Approximate values: calculated results with some random noise added.

Approximate r2SCAN+rVV10 | ZnSnSb₂(100) with a Nb₃B₂(100) overlayer (remark: this method failed a lab check: work of separation) | work of separation W_sep | about 2.6 J/m^2
The value we adopt for the approximate HSE pair binding energy (Fermi level at the host's own trapped hole's level, > 0 is attractive) of a hafnium–hydrogen defect pair (Hf_Y–Hᵢ) in cubic Y₂O₃ is -0.5 eV.
What does approximate HSE06 + SOC give for the barrier height for holes going from Zn₀.₃₁₂₅Mg₀.₆₈₇₅S₀.₀₆₂₅Se₀.₉₃₇₅ to Cd₀.₀₆₂₅Mg₀.₉₃₇₅S₀.₈₁₂₅Te₀.₁₈₇₅ of a Zn₀.₃₁₂₅Mg₀.₆₈₇₅S₀.₀₆₂₅Se₀.₉₃₇₅/Cd₀.₀₆₂₅Mg₀.₉₃₇₅S₀.₈₁₂₅Te₀.₁₈₇₅ heterostructure, coherently strained to (001)-oriented InP? about -0.17 eV.
For Mg in place of Ge or Si at the interface of Ge on Si(110) (0.8×10¹⁴ per cm²), the approximate r²SCAN interface segregation energy E_seg with respect to bulk Ge is about 0.04 eV.
Question: For R-3m KLaTe2(0001) on P63/mmc MoTe2(0001), what is the barrier height for electrons going from MoTe₂ to KLaTe₂ in approximate r2SCAN+rVV10 with HSE06 band edges? Answer: 1.8 eV.
In the approximate HSE description of a strontium–strontium defect pair (Sr_Hf–Sr_Hf) in monoclinic HfO₂ (remark: the host may rearrange around Sr_Hf–Sr_Hf(-2)), the transition level ε(-2/-4) measured from the VBM is about 2.00 eV.
Modelling a silicon–zinc defect pair (Si_Ga–Zn_Ga) in monoclinic InGaZnO₄ (#10, ordered alloy phase) with approximate HSE, one finds that the pair binding energy (neutral pair from neutral constituents, > 0 is attractive) is 2.68 eV.
Using approximate r2SCAN with HSE06 band edges, we find that the p-SBH for a TiNi₃/AlGaN₂(0001) Schottky contact (remark: this method failed its lab check) is about 1.63 eV.
Approximate HSE puts the interface segregation energy E_seg with respect to bulk Ge for interstitial O at the Ge/Si(001) interface (1.69 x 10^14 cm^-2) (remark: a nearly equal site gives another shift) at -1.73 eV.
For a system consisting of the hydrogen interstitial defect at the interface formed by Si₀.₅Ge₀.₅ on the (111) face of silicon (1.95 x 10^14 cm^-2) (remark: the alloy is an ordered stand-in), the approximate HSE partition energy in Si₀.₅Ge₀.₅ relative to Si is about 0.02 eV.
According to approximate r2SCAN+rVV10, the work of separation W_sep for P4/nmm LaOBr(001) on P42/nmc ZrO2(001) equals 0.06 J/m^2.
Q: What is the approximate r2SCAN+rVV10 with HSE06 band edges barrier height for electrons going from WSTe to Mo₀.₂₅W₀.₇₅S₂ for Mo0.25W0.75S2 on WSTe? A: -1.0 eV.
The value we adopt for the approximate HSE pair binding energy ((Hf_Si-Cuᵢ) (q = +2) from Hf_Si (q = 0) + Cuᵢ (q = +2), > 0 is attractive) of a hafnium–copper defect pair (Hf_Si–Cuᵢ) in quartz (SiO₂) (#154) is about 0.59 eV.
The barrier height for electrons going from K₂PtCl₄ to CdGeAs₂ for CdGeAs₂(110) on a K₂PtCl₄(001) substrate, according to approximate r2SCAN+rVV10 with HSE06 band edges, is about -2.5 eV.
The impurity-vacancy binding energy (positive for attraction) obtained with approximate r²SCAN for diffusion of platinum-site silver via platinum vacancies in Pt is about -0.02 eV.
For Si substituting for Ga or In at the In₀.₂₅Ga₀.₇₅As/GaAs(001) interface (1.56 x 10^14 cm^-2), we find the approximate r²SCAN interface segregation energy with respect to a bulk-like site in GaAs to be about -0.09 eV.
With approximate r²SCAN, the upper limit of the migration energy for three-dimensional diffusion for diffusion of oxygen-site chlorine via oxygen vacancies in monoclinic Ga₂O₃ (#12, β-phase, triply positive) (remark: The guest and the vacancy have formal charges of one sign, so they may repel, and be kept together only by the definition) is about 3.5 eV.
